Surrogate-model predictions

orthorhombic TiGe2(111) on trigonal La2O2S(01-11) by surrogate r2SCAN+rVV10 (remark: this method failed a lab check: work of separation) → work per unit area to separate the interface into two free surfaces 0.61 J/m2
orthorhombic PtGe(001) on hexagonal ScB2(0001) by surrogate r2SCAN+rVV10 → work per unit area to separate the interface into two free surfaces 3.39 J/m2
P63/mmc Mg(0001) on P4/mmm FePd(101) by surrogate r2SCAN+rVV10 → work per unit area to separate the interface into two free surfaces 2.8 J/m2
cubic V3Sn(100) on rhombohedral Ga2O3(10-11) by surrogate r2SCAN+rVV10 (remark: this method failed a lab check: work of separation) → work per unit area to separate the interface into two free surfaces 3.14 J/m2
rock-salt TbAs(100) on L12 CuAu3(110) by surrogate r2SCAN+rVV10 → work per unit area to separate the interface into two free surfaces 1.75 J/m2
delafossite PtCoO2(0001) on tetragonal Bi2O2Se(101) by surrogate r2SCAN+rVV10 (remark: this method failed a lab check: work of separation) → work per unit area to separate the interface into two free surfaces 2.8 J/m2
orthorhombic Cu3Ge(001) on kagome CoSn(10-10) by surrogate r2SCAN+rVV10 → work per unit area to separate the interface into two free surfaces 3.04 J/m2
cubic HfRu(100) on triclinic In4Sn3O12(01-1) by surrogate r2SCAN+rVV10 (remark: this method failed a lab check: work of separation) → work per unit area to separate the interface into two free surfaces 4.31 J/m2